{"formula": "β-Ga₀.₇₅Al₁.₂₅O₃/β-In₀.₂₅Al₀.₇₅GaO₃ heterojunction on a (2̄01) β-AlGaO₃ substrate", "xc": "an ML model of a dielectric-dependent hybrid + SOC", "remark": "this method failed a lab check", "CBO (β-Al₀.₇₅In₀.₂₅GaO₃ − β-Al₁.₂₅Ga₀.₇₅O₃) [eV]": -0.6}